formula; space group; case; functional; remark; result
tetragonal Zn2GeTe4; P-42c, No. 112; (103) facet; ML-r2SCAN+rVV10; -; E_surf 0.5 J m-2
crystalline Ir3Ni/SiO2 stack; -; -; ML-DFT-r2SCAN; a learned potential made the glass; unrelaxed work of separation 0.5 J m-2
monoclinic Rb2Li2CeSe4; C2/m, No. 12; -; ML-DFT-HSE06; -; estimated Eg 1.9 eV
orthorhombic MgZn2Se2S; Cmc2_1, No. 36; (111) facet; ML-r2SCAN+rVV10; -; E_vac − E_VBM 6.3 eV
cubic YNi7O12; Im-3, No. 204; -; ML-DFT-r2SCAN; -; E_form -1.4 eV atom⁻¹
orthorhombic GdGe22SbO48; Cmm2, No. 35; -; ML-r2SCAN, with PBEsol's ε∞; -; low-frequency dielectric constant 14
tetragonal Pd2AgGa; P4/mmm, No. 123; -; ML-DFT-r2SCAN; -; electron-phonon resistivity at 300 K 6 μΩ-cm
RbNa3As4F6; C2/m; (10-1) surface; ML-r2SCAN+rVV10; -; E_vac − E_VBM 4.2 eV
triclinic NaBeAlGa6Te18; P-1, No. 2; -; ML-r2SCAN+rVV10, without spin-orbit coupling, over all directions; -; me* 0.8 m0
triclinic Ba6N3F2Cl; P1, No. 1; -; ML-r2SCAN+rVV10; -; hole eff. mass 5 m0
orthorhombic CdSiAsP; I2_12_12_1, No. 24; phosphorus-site carbon (C_P), defect formation energy minimized over growth conditions; ML-r2SCAN with HSE06 band edges; further charges may be stable; defect formation energy at mid-gap 2.0 eV
VC; Cmcm; (131) surface; ML-DFT-PBEsol; -; E_surf 2.4 J m-2
cubic Zr2ReIn; Fm-3m, No. 225; -; ML-DFT-r2SCAN; -; estimated Eg 0.0 eV
Y3Ni2IrIn3; P-62m; -; ML-DFT-r2SCAN; -; bulk elastic modulus 100 GPa
monoclinic Sb4As3Se; Pm, No. 6; neutral arsenic monovacancy (V_As), arsenic chemical potential at its upper limit; ML-DFT-r2SCAN; -; E_form 0.4 eV
orthorhombic Pt4AsC2; Cmcm, No. 63; -; ML-DFT-r2SCAN; -; shear modulus of elasticity 47 GPa
tetragonal SrBi2S4; I-42d, No. 122; -; ML-DFT-HSE06; -; estimated Eg 2.1 eV
monoclinic B3O4F; P2_1/c, No. 14; -; ML-DFT-r2SCAN; -; me* 0.7 m0
ReNb/Al2O3 stack; -; -; ML-DFT-r2SCAN; "a learned potential made the glass; this method failed a lab check"; effective gate work function φm,eff 3.9 eV
La2Th2Ge3Se8; P-6m2; -; ML-DFT-r2SCAN; -; Drude plasma frequency 2.5 eV
Mo2S5; C2; -; ML-r2SCAN+rVV10; -; shear modulus of elasticity 24 GPa
Pm-3m ZrRh3(111) on Cmc21 Al4CO4(110); -; -; ML-r2SCAN+rVV10; this method failed a lab check; work of separation 1.7 J m-2
Bi2Te3 bilayer; -; -; ML-r2SCAN+rVV10; this method failed a lab check; work of separation 0.30 J m-2
Pnnm PtO2(010) deposited on I-42d CuInS2(101); -; -; ML-r2SCAN+rVV10; this method failed a lab check; work of separation 1.6 J m-2
a-Ta0.59Si0.25Al0.16O2.215; -; -; ML-DFT-r2SCAN; a learned potential made the glass; static relative permittivity 11
tetragonal Ti3Rh4Cu; P4/mmm, No. 123; -; ML-DFT-PBEsol; -; bulk elastic modulus 217 GPa
orthorhombic Mo2CoB2; Immm, No. 71; (100) facet; ML-DFT-r2SCAN; -; workfunction 4.5 eV
tetragonal Ca2Y2Sc5In4; P4_222, No. 93; -; ML-DFT-r2SCAN; -; E_form -0.4 eV atom⁻¹
Pnnm Pd2B(101) on R-3 Te4O9(0001); -; -; ML-r2SCAN+rVV10 with HSE06 band edges; this method failed a lab check; n-type Schottky barrier 0.8 eV
rhombohedral Ba3CaRuO6; R-3c, No. 167; (11-26) facet; ML-r2SCAN+rVV10; -; E_surf 1.2 J m-2
NaInCl4O12 bilayer; -; -; ML-r2SCAN+rVV10; this method failed a lab check; work of separation 0.33 J m-2
SmNiB3C; I-42m; -; ML-DFT-r2SCAN; -; αV/3 at 300 K 7 ×10⁻⁶ K⁻¹